None of the values below was calculated or measured; each is a machine-learned estimate of what the named method would yield. Some random noise has been added.

If ML-hybrid DFT (HSE06) is used for an interstitial B atom held at a vacancy whose nearest neighbours include two Ge in silicon (remark: all defects neutral), the resulting interstitial trapping energy is 7.3 eV.
Method: ML-DFT (r2SCAN); property: segregation energy (minimum dopant energy over interface sites minus its energy within the semiconductor); structure: a single Sn atom replacing Ge at an interface site in the Pb (fcc)/Ge(001) stack (remark: an idealized interface); value: -0.3 eV.
Our ML-hybrid DFT (HSE06) estimate of the binding energy (positive if they attract) (between neutral defects) for the As(Se)–F(Se) pair in 2H-WSe2 is about 1.17 eV.
According to ML-DFT (r2SCAN), the segregation energy (final minus initial energy as the dopant leaves the semiconductor interior for the best interface site) for an interface between Ir₂Si and SiGe(110) containing P on a host lattice site (remark: an idealized interface) equals -0.9 eV.
Based on ML-r2SCAN+rVV10, the separation energy per unit area (after relaxation, impurity kept on the side that minimizes the energy) for TaSi₂(112̄1) covered first with 7.8 atoms/nm² of Mn and then with CuAu(101) (remark: this method has passed no lab check, and failed one on pairs that react) is estimated at about 2.9 J m⁻².
ML-DFT (r2SCAN) | a layer of Bi(0001) on a substrate of AlN(101̄0) with N impurities at 2.8e14 cm⁻² sandwiched between them (remark: not checked against measurements) | interfacial work of separation | 0.62 J m⁻²
ML-DFT (r2SCAN) | one H atom in an interstitial position at the boundary between Si(001) and a film of a-Ga₂O₃ (remark: an idealized interface; a learned potential made the glass) | segregation energy (energy change on moving the dopant from inside the semiconductor to its most stable interface site) | -1.1 eV
The short answer is that the ML-hybrid DFT (HSE06) Eb for neutral defects (energy cost of separating the pair) for a Ca–Ba defect pair (CaGe–BaSi) in zinc-blende Si0.5Ge0.5 (F-43m, an ordered alloy) is about 3.0 eV.
ML-hybrid DFT (HSE06) binding energy (positive if they attract) (between neutral defects) for the Pd_Ge–Pd_Ge pair in zinc-blende SiGe (compositionally ordered alloy): 0.3 eV.
